Neither calculated nor measured, every value below is a machine-learned model's estimate of what the named method would find. Some random noise has been added.

Turning to the Sc_i defect and the Zn_i defect on neighbouring sites in wurtzite ZnO, the surrogate HSE06 neutral binding energy (referenced to the two isolated neutral defects, positive if pairing is favoured) amounts to about 0.53 eV.
The binding energy (neutral pair relative to its separate neutral parts, positive if bound) obtained with surrogate HSE06 for Be at a site normally held by Si as a nearest neighbour of interstitial Ni in Si (Fd-3m) is 2.04 eV.
With the surrogate r2SCAN functional, the separation energy per unit area (after relaxation, impurity kept on the side that minimizes the energy) for the Cd(0001)-on-baddeleyite-type ZrO2(111) interface carrying an amount of Al equivalent to 1/2 ML (remark: not checked against measurements) works out to 1.00 J/m2.
For a monovacancy with one Al and two Ge substituted in its first shell in silicon (remark: all defects neutral), we find the surrogate HSE06 cumulative binding energy to be 2.60 eV.
Next is interstitial Cu sitting between the LaB6 (relaxed from COD 2104747) film and the Si(111) surface (remark: an idealized interface), where surrogate r2SCAN puts the segregation energy (energy change on moving the dopant from inside the semiconductor to its most stable interface site) at about -0.60 eV.
